Estimates, from a fitted model

Columns: ML-estimated bulk modulus K [GPa]; ML-estimated volume per atom [Å^3]; ML-estimated thermal conductivity [W/(cm K)]; ML-estimated shear modulus [GPa]; ML-estimated highest phonon frequency [wavenumbers]
Ti3Si0.58Ge0.42C2 = 170 12.1 0.321 130 682
Ge<sub>2</sub>H<sub>3</sub>O<sub>4</sub> = 18 12.4 0.0306 13 2279
Gd2Fe2Cu5W2O15 = 120 11.9 0.0186 42 787
Cr<sub>4</sub>MnSb<sub>12</sub> = 79 23 0.0215 45 247
NaN = 32 14.6 0.089 20 1283
Mn2FeH6 = 79 7.2 0.0475 56 1802
La2Ti2In4O13 = 150 12.6 0.0192 69 752
La<sub>0.08</sub>Ca<sub>0.92</sub>MnO<sub>3</sub> = 180 10.6 0.0300 100 723
AsCaS = 48 24 0.0237 28 350
Cs<sub>6</sub>In<sub>3</sub>As<sub>5</sub> = 17 38 0.0081 8 209
TaTi<sub>3</sub>Cu<sub>8</sub> = 150 13.3 0.304 61 275
Ge<sub>7</sub>Ru<sub>3</sub> = 160 15.7 0.0428 71 304
Au<sub>0.1</sub>Pd<sub>0.9</sub>Te<sub>2</sub> = 63 24 0.154 26 185
Sr<sub>2</sub>NiO<sub>2</sub>Co<sub>2</sub>S<sub>2</sub> = 75 15.7 0.0226 40 550
Ba<sub>2</sub>Be<sub>2</sub>Sb<sub>2</sub>H<sub>8</sub>O<sub>13</sub> = 53 10.7 0.0158 28 2531
RbCoH<sub>3</sub> = 25 14.3 0.0437 16 1691